Machine-learning estimates, not calculations

| formula | theory | remark | result |
|---|---|---|---|
| HoRh(110) covered by ZrW2(110) | ML-estimated r²SCAN+rVV10 | - | work of separation (WoS) 3.68 J/m² |
| Al(100) covered by La2BiO2(101) | ML-estimated r²SCAN+rVV10 | - | work of separation (WoS) 1.21 J/m² |
| Pnma CaZrO3(100) on Fm-3m Na2S(110) | ML-estimated r²SCAN+rVV10 | - | work of separation (WoS) 0.84 J/m² |
| Fm-3m Ir2P(100) on P-3m1 Er2O2Se(01-11) | ML-estimated r²SCAN+rVV10 | this method failed a lab check: work of separation | work of separation (WoS) 1.76 J/m² |
| CaCd2Sb2(01-11) covered by Yb(110) | ML-estimated r²SCAN+rVV10 | this method failed a lab check: work of separation | work of separation (WoS) 1.66 J/m² |
| CuInS2(110) covered by Mo(110) | ML-estimated r²SCAN+rVV10 | this method failed a lab check: work of separation | work of separation (WoS) 2.6 J/m² |
| LaCuO3(01-12) covered by PrPt2(100) | ML-estimated r²SCAN+rVV10 | - | work of separation (WoS) 5.64 J/m² |
| Fm-3m Pd(100) on P6/mmm YGa2(10-11) | ML-estimated r²SCAN+rVV10 | - | work of separation (WoS) 3.99 J/m² |
| tetragonal BaTiO3(110) covered by Pb3O4(100) | ML-estimated r²SCAN+rVV10 | - | work of separation (WoS) 1.16 J/m² |
| Pt(111)/VSi2(11−21) stack | ML-estimated r²SCAN+rVV10 | this method has passed no lab check, and failed one on pairs that react | interfacial cleavage energy 4.64 J/m² |
| BaAg5(10-10) covered by ZrC(100) | ML-estimated r²SCAN+rVV10 | - | work of separation (WoS) 1.41 J/m² |
| SiS2(010) covered by Cr3C2(100) | ML-estimated r²SCAN+rVV10 | this method failed a lab check: work of separation | work of separation (WoS) 1.56 J/m² |
| I4/mmm TiAl3(001) on I41md TaP(001) | ML-estimated r²SCAN+rVV10 | - | work of separation (WoS) 4.46 J/m² |
| Ta5N6(0001) covered by TmMg(100) | ML-estimated r²SCAN+rVV10 | - | work of separation (WoS) 3.22 J/m² |
| C2/c BiVO4(010) on I41/a CaZnF4(001) | ML-estimated r²SCAN+rVV10 | - | work of separation (WoS) 1.27 J/m² |
| AgInS2(110) covered by Sb2TeSe2(0001) | ML-estimated r²SCAN+rVV10 | - | work of separation (WoS) 0.27 J/m² |
| Ni2Ge(100) covered by Li(100) | ML-estimated r²SCAN+rVV10 | - | work of separation (WoS) 2.23 J/m² |
| SrMoO4(001) covered by V3Sn(100) | ML-estimated r²SCAN+rVV10 | this method failed a lab check: work of separation | work of separation (WoS) 1.6 J/m² |
| VNi3(101) covered by Cr3C2(001) | ML-estimated r²SCAN+rVV10 | - | work of separation (WoS) 5.13 J/m² |
| Bi2GeO5(110) covered by KTaO3(110) | ML-estimated r²SCAN+rVV10 | - | work of separation (WoS) 1.14 J/m² |
| Cu2ZnSiS4(010) covered by Cu2CdSiS4(010) | ML-estimated r²SCAN+rVV10 | - | work of separation (WoS) 0.84 J/m² |
| Fd-3m LaRu2(100) on C2221 Y3TaO7(010) | ML-estimated r²SCAN+rVV10 | this method failed a lab check: work of separation | work of separation (WoS) 2.15 J/m² |
| Li(110) on S-ended Ti2SC(0001) (211 MAX structure) | ML-estimated r²SCAN+rVV10 | this method has passed no lab check, and failed one on pairs that react | interfacial cleavage energy 2.94 J/m² |
| HfB2(0001) covered by Pt(111) | ML-estimated r²SCAN+rVV10 | - | work of separation (WoS) 6.33 J/m² |